Estimates, from a fitted model

# ML-estimated lattice constant c [Å]; ML-estimated formation enthalpy [eV per atom]; ML-estimated shear modulus [GPa]; ML-estimated room-temperature thermal conductivity [W/(cm K)]
Be₀.₀₇₇₄Cd₀.₈₈₉₈Bi₀.₀₄₁₆Se₀.₉₉₁₂ [P6₃mc, #186]: 9.5, -0.68, 16, 0.0170
Lu₀.₃Yb₀.₇VO₄ [I4₁/amd, #141]: 6.3, -3.1, 56, 0.0435
GeSnO [P4/nmm, #129]: 8.2, -0.9, 27, 0.173
Nb0.35Co2.65 [P63/mmc]: 5.1, -0.10, 90, 0.302
Cd₀.₆₉Ni₀.₃₁S [P6₃mc, #186]: 7.5, -0.63, 20, 0.0179
Ag₂WCl₆ [R3̄, #148]: 15.1, -0.9, 8.0, 0.0099
Fe₂SrBa₄C₄ [P4/ncc, #130]: 8.1, -0.16, 18, 0.0168
Nb₂TmSrHg₂O₉ [P3̄m1, #164]: 10.2, -2.6, 45, 0.0091
Pd₂TiSi₂ [I4/mmm, #139]: 9.1, -0.69, 56, 0.215
CuSi2 [P4/mmm]: 6.2, 0.03, 46, 0.53
GaB4F4 [P63]: 9.8, -1.8, 17, 0.0312
HgCuGdAs₂ [P3̄m1, #164]: 7.5, -0.63, 35, 0.0153
Al₀.₇Zn₀.₃ [P6₃/mmc, #194]: 6.6, -0.04, 33, 1.15
NaTi2P3O12 [R-3c]: 17.8, -2.8, 52, 0.0314
Gd₃KF₁₀ [P6₃mc, #186]: 10.0, -4.2, 37, 0.0238
Os₂O₅Cl₂ [P4̄2₁c, #114]: 6.8, -0.9, 17, 0.0375
GdO₄PSr [I4/mmm, #139]: 11.3, -3.3, 49, 0.0203
Cu₃As₀.₉Sb₀.₁O₄ [I4̄2m, #121]: 10.0, -0.9, 28, 0.0280
Pd₄CoZnMnSrO₁₂ [R3̄, #148]: 15.9, -1.3, 57, 0.0277
Ir₂Al₂Ce [P4/nmm, #129]: 9.3, -0.9, 47, 0.180
RhAlEr [P6̄2m, #189]: 4.05, -0.9, 35, 0.162
CuFeAlO₄ [R3̄m, #166]: 10.6, -2.1, 72, 0.066
In₂Sr₃O₅F₂ [I4/mmm, #139]: 20.7, -2.9, 45, 0.0247
Ni₂La₂Si [P4/mbm, #127]: 4.38, -0.57, 25, 0.079